Machine-learning estimates, not calculations

Task: estimate the ML-r2SCAN+rVV10 result for CoAl2O4 (100) covered by tetragonal BaTiO3 (100).
Answer: work per unit area to separate the interface into two free surfaces 2.39 J/m2

Task: estimate the ML-r2SCAN+rVV10 result for P213 CoSi(100) on P63/mmc AuSn(10-10).
Answer: work per unit area to separate the interface into two free surfaces 1.77 J/m2

Task: estimate the ML-r2SCAN+rVV10 result for SiO2 (001) [P43212] covered by Ag2ZnSnS4 (001).
Answer: work per unit area to separate the interface into two free surfaces 1.12 J/m2

Task: estimate the ML-r2SCAN+rVV10 result for BeO (10-10) covered by CaMg2Bi2 (0001).
Answer: work per unit area to separate the interface into two free surfaces 0.75 J/m2

Task: estimate the ML-r2SCAN+rVV10 result for Bi2Se3 (0001) covered by PdCu3 (110) (remark: this method failed a lab check: work of separation).
Answer: work per unit area to separate the interface into two free surfaces 1.26 J/m2

Q: What does ML-r2SCAN+rVV10 give for MgCl2 (0001) covered by Cu3Au (100) (remark: this method failed a lab check: work of separation)?
A: The work per unit area to separate the interface into two free surfaces is 0.28 J/m2.

Task: estimate the ML-r2SCAN+rVV10 result for P-6m2 MoP(0001) on F-43m NdPdBi(100) (remark: this method failed a lab check: work of separation).
Answer: work per unit area to separate the interface into two free surfaces 2.77 J/m2

Task: estimate the ML-r2SCAN+rVV10 result for LaMg3 (111) covered by MgAu (111).
Answer: work per unit area to separate the interface into two free surfaces 2.53 J/m2

Q: What does ML-r2SCAN+rVV10 give for Au (111) covered by As (0001)?
A: The work per unit area to separate the interface into two free surfaces is 1.1 J/m2.

Q: What does ML-r2SCAN+rVV10 give for CuZn(110) on V-ended V3Si(001) (A15 structure) (remark: this method has passed no lab check, and failed one on pairs that react)?
A: The reversible work per unit area to separate the interface into two free surfaces is 3.28 J/m2.

Task: estimate the ML-r2SCAN+rVV10 result for BaO2 (001) covered by InGaP2 (112) [zincblende (110)].
Answer: work per unit area to separate the interface into two free surfaces 0.45 J/m2

Task: estimate the ML-r2SCAN+rVV10 result for AuSn (0001) covered by tetragonal YSi2 (101).
Answer: work per unit area to separate the interface into two free surfaces 2.35 J/m2

Q: What does ML-r2SCAN+rVV10 give for bcc W (110) covered by Pt3Te4 (0001)?
A: The work per unit area to separate the interface into two free surfaces is 2.15 J/m2.

Q: What does ML-r2SCAN+rVV10 give for WN (0001) covered by Au (111)?
A: The work per unit area to separate the interface into two free surfaces is 4.11 J/m2.

Q: What does ML-r2SCAN+rVV10 give for hexagonal GaN (10-10) covered by AuZn (100) (remark: this method failed a lab check: work of separation)?
A: The work per unit area to separate the interface into two free surfaces is 2.27 J/m2.

Q: What does ML-r2SCAN+rVV10 give for LaCuOS (001) covered by NaInSe2 (10-11)?
A: The work per unit area to separate the interface into two free surfaces is 0.96 J/m2.

Q: What does ML-r2SCAN+rVV10 give for a W (110) coating on PbWO4 (001) (remark: this method failed a lab check: a work of adhesion's change between two substrates)?
A: The reversible work per unit area to separate the interface into two free surfaces is 1.4 J/m2.

Task: estimate the ML-r2SCAN+rVV10 result for Ag3Sn (001) covered by MoB (001).
Answer: work per unit area to separate the interface into two free surfaces 2.09 J/m2

Q: What does ML-r2SCAN+rVV10 give for V3Ge (111) covered by LiGa (111)?
A: The work per unit area to separate the interface into two free surfaces is 2.29 J/m2.

Q: What does ML-r2SCAN+rVV10 give for LuPO4 (110) covered by ZnSnF6 (11-20)?
A: The work per unit area to separate the interface into two free surfaces is 1.14 J/m2.

Q: What does ML-r2SCAN+rVV10 give for TaSb2 (20-1) covered by Ag (100)?
A: The work per unit area to separate the interface into two free surfaces is 1.55 J/m2.

Task: estimate the ML-r2SCAN+rVV10 result for V (110) covered by Ir3Ge7 (110).
Answer: work per unit area to separate the interface into two free surfaces 4.22 J/m2

Q: What does ML-r2SCAN+rVV10 give for LaRh2 (100) covered by CuMnAs (100)?
A: The work per unit area to separate the interface into two free surfaces is 2.93 J/m2.

Task: estimate the ML-r2SCAN+rVV10 result for ZnV2O6 (001) covered by Nb2Se (100) (remark: this method failed a lab check: work of separation).
Answer: work per unit area to separate the interface into two free surfaces 1.55 J/m2

Task: estimate the ML-r2SCAN+rVV10 result for Fe (100) covered by Cu (111).
Answer: work per unit area to separate the interface into two free surfaces 3.25 J/m2

Q: What does ML-r2SCAN+rVV10 give for R-3m LaCuO2(01-12) on Fdd2 Ba3P4(010)?
A: The work per unit area to separate the interface into two free surfaces is 0.72 J/m2.

Task: estimate the ML-r2SCAN+rVV10 result for NiSi2 (110) covered by TiW (100) [bcc (100)].
Answer: work per unit area to separate the interface into two free surfaces 3.86 J/m2

Q: What does ML-r2SCAN+rVV10 give for TiO (201) covered by Ni3P (100)?
A: The work per unit area to separate the interface into two free surfaces is 3.49 J/m2.

Q: What does ML-r2SCAN+rVV10 give for Si3Ge (110) [diamond structure (100)] covered by SbI3 (01-12)?
A: The work per unit area to separate the interface into two free surfaces is 1.49 J/m2.

Task: estimate the ML-r2SCAN+rVV10 result for ZrGeTe4 (010) covered by ScS (100) (remark: this method failed a lab check: work of separation).
Answer: work per unit area to separate the interface into two free surfaces 0.55 J/m2

Task: estimate the ML-r2SCAN+rVV10 result for Ca2GeO4 (010) covered by ScSi (001) (remark: this method failed a lab check: work of separation).
Answer: work per unit area to separate the interface into two free surfaces 1.44 J/m2

Q: What does ML-r2SCAN+rVV10 give for Al(111) on WB(112) (α-MoB structure) (remark: this method has passed no lab check, and failed one on pairs that react)?
A: The reversible work per unit area to separate the interface into two free surfaces is 2.93 J/m2.